Surrogate-model predictions

ML-estimated r2SCAN+rVV10 run on lithium bromide (100) (Fm-3m)/strontium bismuth tantalate (100) (Cmc2₁) junction finished: ideal work of separation = 0.78 J m-2
ML-estimated r2SCAN+rVV10 run on indium niobate (010) (P2/c)/Sr₃P₂O₈(0001) (R-3m) junction finished: ideal work of separation = 1.06 J m-2
ML-estimated r2SCAN+rVV10 run on iron monoboride (001) (Pnma)/silver(111) (Fm-3m) junction finished: ideal work of separation = 2.29 J m-2
ML-estimated r2SCAN+rVV10 run on nickel(100) (Fm-3m)/Ti₂AlC(0001) (P6₃/mmc) junction finished: ideal work of separation = 5.28 J m-2